According to ML-r2SCAN, AsS (No. 62) has an estimated energy gap of 0.97 eV.